## Fm-3m TiN(100) on Pmc21 InGaN2(100) [wurtzite (11-20)]
ML-r2SCAN+rVV10 with HSE06 band edges results
remark: this method failed a lab check
electron Schottky barrier: -0.2 eV

## monolayer ZrS2 on Cr(110)
ML-r2SCAN+rVV10 results
unrelaxed work of adhesion: 2.9 J m⁻²

## SrMgSbI (R-3m, #166)
ML-r2SCAN+rVV10 results
E_form: -1.3 eV per atom

## AlRe/amorphous SiO2
ML-r²SCAN results
remark: a learned potential made the glass; this method failed a lab check
EWF: 3.9 eV

## La2GeB2O8 (Pbcn, #60)
ML-r2SCAN0 results
high-frequency relative permittivity: 3.3

## AlGaN2(10-10) contacted by Hf5Sn3
ML-r2SCAN with HSE06 band edges results
remark: this method failed a lab check
electron Schottky barrier: 1.4 eV

## ZrAu2O5 (P1, #1)
ML-r2SCAN+rVV10 results
E_form: -1.5 eV per atom

## melt-quenched amorphous Sb0.62Se0.38
ML-r2SCAN+rVV10 results
remark: a learned potential made the glass
per-atom formation energy: -0.1 eV per atom

## Na3GaTe3Rh2O15 (P2/m, #10)
ML-r2SCANh results
remark: without LO-TO splitting
highest Γ-point phonon frequency: 782 cm-1

## Os(0001) on TeO2(101)
ML-r2SCAN+rVV10 results
remark: this method failed a lab check
reversible work per unit area to separate the interface into two free surfaces: 1.4 J m⁻²

## Ca4In2N(102) slab (I41/amd, #141)
ML-r²SCAN results
specific surface energy: 0.8 J m⁻²

## Sb(0001) on YAlO3(100) (orthorhombic perovskite structure)
ML-r2SCAN+rVV10 with HSE06 band edges results
electron Schottky barrier: 3.8 eV

## SrxPb1−xZrO3 (x = 0.5)/PbSnxTi1−xO3 (x = 0.25) heterojunction on Ba0.5Sr0.5Sn0.5Ge0.5O3(001)
an ML model of a dielectric-dependent hybrid+SOC results
remark: this method failed a lab check
conduction band offset (PbSn0.25Ti0.75O3 relative to Sr0.5Pb0.5ZrO3): -1.6 eV

## Pd20Te7(01-12) (R-3)/HfSe2(0001) (P-3m1)
ML-r2SCAN+rVV10 results
remark: this method failed a lab check
work per unit area to separate the interface into two free surfaces: 0.7 J m⁻²

## Sn(101)/ML antimonene
ML-r2SCAN+rVV10 results
unrelaxed work of adhesion: 0.4 J m⁻²

## Te4ZnIn3 (P4/mmm), (104) surface
ML-RPBE results
energy of hydrogen adsorption with the revised Perdew–Burke–Ernzerhof (RPBE) functional: 0.3 eV

## TmPSe4 (I41/acd, #142)
ML-r²SCAN results
high-frequency relative permittivity: 7.1

## Sc4AlGa5 (P4/mmm, #123)
ML-r²SCAN results
shear modulus G: 40 GPa

## La2PdFGe4 (Amm2)
ML-r²SCAN results
plasma energy: 3.5 eV

## amorphous Y0.7Hf0.3O1.41N0.16 on Ge
ML-r2SCAN with hybrid band edges results
remark: a learned potential made the glass; this method failed a lab check
conduction band offset (Y0.7Hf0.3O1.41N0.16 relative to Ge): 2.4 eV

## NaTaO3/BaxCa1−xGeO3 (x = 0.5) heterojunction on SrTiO3(001)
an ML model of a dielectric-dependent hybrid+SOC results
remark: this method failed a lab check
valence band offset (NaTaO3 relative to Ba0.5Ca0.5GeO3): -0.5 eV

## amorphous Si0.8Al0.2O1.9 deposited on GaAs
ML-r2SCAN with hybrid band edges, after melting in r2SCAN results
remark: this method failed a lab check
conduction band offset (Si0.8Al0.2O1.9 relative to GaAs): 3.8 eV

## Cd4V2O9 (Pm-3m, #221)
ML-r²SCAN results
electronic dielectric permittivity εel (r2SCAN meta-GGA): 4.7

## TiC(100)/ML WSi2N4
ML-r2SCAN+rVV10 results
unrelaxed work of adhesion: 0.4 J m⁻²